crystal & method & remark & effective work function [eV] \\
\hline
crystalline Ta$_{3}$Lu electrode on HfO$_{2}$ & ML-r²SCAN & a learned potential made the glass; this method failed a lab check & 3.57 \\
Bi3Re on amorphous ZrO2 & ML-r²SCAN & a learned potential made the glass; this method failed a lab check & 4.34 \\
AuSi$_{3}$ electrode on ZrO$_{2}$ & ML-r²SCAN & a learned potential made the glass; this method failed a lab check & 3.88 \\
largely disordered PbPt on amorphous ZrO2 & ML-r²SCAN & a learned potential made the glass; this method failed a lab check & 4.30 \\
crystalline Pt3Al on amorphous ZrO2 with 7 O/nm² between them & ML-r²SCAN & a learned potential made the glass; this method failed a lab check & 5.71 \\
crystalline Cd electrode on HfSiO$_{4}$ & ML-r²SCAN & a learned potential made the glass; this method failed a lab check & 4.18 \\
HfPd on amorphous SiO2 & ML-r²SCAN & a learned potential made the glass; this method failed a lab check & 3.97 \\
largely disordered Ba$_{3}$Ti electrode on ZrO$_{2}$ & ML-r²SCAN & a learned potential made the glass; this method failed a lab check & 3.50 \\
VCr electrode on Al$_{2}$O$_{3}$ & ML-r²SCAN & a learned potential made the glass; this method failed a lab check & 3.91 \\
CaMo electrode on ZrO$_{2}$ & ML-r²SCAN & a learned potential made the glass; this method failed a lab check & 3.56 \\
Pd$_{3}$Si electrode on ZrO$_{2}$ & ML-r²SCAN & a learned potential made the glass; this method failed a lab check & 4.47 \\
Zn$_{3}$Rh electrode on HfSiO$_{4}$ & ML-r²SCAN & a learned potential made the glass; this method failed a lab check & 4.06 \\
Al$_{3}$Sn electrode on HfO$_{2}$ & ML-r²SCAN & a learned potential made the glass; this method failed a lab check & 3.52 \\
crystalline Ni$_{3}$Ti electrode on ZrO$_{2}$ & ML-r²SCAN & a learned potential made the glass; this method failed a lab check & 3.95 \\
Tc on amorphous Al2O3 & ML-r²SCAN & a learned potential made the glass; this method failed a lab check & 4.22 \\
Pd$_{3}$Sc electrode on SiO$_{2}$ & ML-r²SCAN & a learned potential made the glass; this method failed a lab check & 4.23 \\
HfNb electrode on Al$_{2}$O$_{3}$ & ML-r²SCAN & a learned potential made the glass; this method failed a lab check & 3.71 \\
crystalline VC on amorphous HfSiO4 with 2 O/nm² between them & ML-r²SCAN & a learned potential made the glass; this method failed a lab check & 5.51 \\
crystalline W$_{3}$VC$_{4}$ electrode on Al$_{2}$O$_{3}$ & ML-r²SCAN & a learned potential made the glass; this method failed a lab check & 4.24 \\
crystalline Ti$_{3}$TcC$_{4}$ electrode on HfO$_{2}$, with 2 O/nm² at the interface & ML-r²SCAN & a learned potential made the glass; this method failed a lab check & 5.24 \\
Ga$_{3}$Cu electrode on HfO$_{2}$ & ML-r²SCAN & a learned potential made the glass; this method failed a lab check & 3.88 \\
crystalline Ta3TiN4 on amorphous HfO2 with 2 O/nm² between them & ML-r²SCAN & a learned potential made the glass; this method failed a lab check & 4.18 \\
crystalline Ti3ZrC4 on amorphous Al2O3 & ML-r²SCAN & a learned potential made the glass; this method failed a lab check & 4.61 \\
FeLu electrode on Al$_{2}$O$_{3}$ & ML-r²SCAN & a learned potential made the glass; this method failed a lab check & 3.40 \\
crystalline IrC on amorphous Al2O3 & ML-r²SCAN & a learned potential made the glass; this method failed a lab check & 4.73 \\
Ta3Tc on amorphous HfSiO4 & ML-r²SCAN & a learned potential made the glass; this method failed a lab check & 4.15 \\
BeNb electrode on Al$_{2}$O$_{3}$, with 4.5 O/nm² at the interface & ML-r²SCAN & a learned potential made the glass; this method failed a lab check & 4.02 \\
Os$_{3}$Au electrode on HfO$_{2}$ & ML-r²SCAN & a learned potential made the glass; this method failed a lab check & 4.55 \\
Zr$_{3}$W electrode on ZrO$_{2}$ & ML-r²SCAN & a learned potential made the glass; this method failed a lab check & 3.71 \\
crystalline AlMo on amorphous ZrO2 with 7 O/nm² between them & ML-r²SCAN & a learned potential made the glass; this method failed a lab check & 3.85 \\
BeNb electrode on SiO$_{2}$ & ML-r²SCAN & a learned potential made the glass; this method failed a lab check & 3.94 \\
Nb$_{3}$Mo electrode on Al$_{2}$O$_{3}$ & ML-r²SCAN & a learned potential made the glass; this method failed a lab check & 3.89 \\